Surrogate-model predictions

Immm Nb3B4(001) on P63/mmc MnAs(10-10) by surrogate r²SCAN+rVV10 -> interfacial work of separation 2.78 J m-2
Fm-3m TaN(100)/Fm-3m SnTe(100) by surrogate r²SCAN+rVV10 (remark: this method failed a lab check: work of separation) -> interfacial work of separation 1.61 J m-2
Pa-3 PdAs<sub>2</sub>(111)/P6<sub>3</sub>/mmc WSe<sub>2</sub>(0001) by surrogate r²SCAN+rVV10 (remark: this method failed a lab check: work of separation) -> interfacial work of separation 0.68 J m-2
Im-3m Fe(100)/P4/nmm NdSF(001) by surrogate r²SCAN+rVV10 (remark: this method failed a lab check: work of separation) -> interfacial work of separation 1.92 J m-2
Fm-3m YH<sub>2</sub>(111)/P-4m2 InGaSb<sub>2</sub>(112) [zincblende (110)] by surrogate r²SCAN+rVV10 (remark: this method failed a lab check: work of separation) -> interfacial work of separation 1.18 J m-2
Im-3m W(110)/Pm-3m ScPt<sub>3</sub>(110) by surrogate r²SCAN+rVV10 -> interfacial work of separation 5.23 J m-2
Pnma Ir<sub>2</sub>Si(001)/Cmcm SrSn(001) by surrogate r²SCAN+rVV10 -> interfacial work of separation 2.06 J m-2
Pm-3m LaPd3(110) on Fm-3m NaBr(110) by surrogate r²SCAN+rVV10 (remark: this method failed a lab check: work of separation) -> interfacial work of separation 1.06 J m-2
Ti(0001) on B-ended W2B(001) (CuAl2 structure) by surrogate r²SCAN+rVV10 (remark: this method has passed no lab check, and failed one on pairs that react) -> interfacial work of separation 5.71 J m-2
Fd-3m TiW(100) [bcc (100)]/Cmcm Nb<sub>2</sub>B<sub>3</sub>(010) by surrogate r²SCAN+rVV10 -> interfacial work of separation 6.25 J m-2
Pm-3m ZrRu(110)/I4<sub>1</sub>/amd Sn(100) by surrogate r²SCAN+rVV10 -> interfacial work of separation 2.61 J m-2
Fm-3m Co<sub>2</sub>FeAl(110)/I4/mmm ZrH<sub>2</sub>(101) by surrogate r²SCAN+rVV10 -> interfacial work of separation 2.78 J m-2